Crystal & Symmetry & System & Theory & Remark & (-/0) thermodynamic transition level below the conduction band edge [eV] \\
\hline
PtP$_{2}$ & Pa-3 & carbon incorporated on the phosphorus sublattice (CP) & ML-HSE & further charges may be stable & 1.61 \\